Q: What does ML-r²SCAN give for Cd3ZrMgHf3O12 [Cmm2] (300 K)?
A: The phonon thermal conductivity of the isotopically pure crystal is 3.16 W m-1 K-1.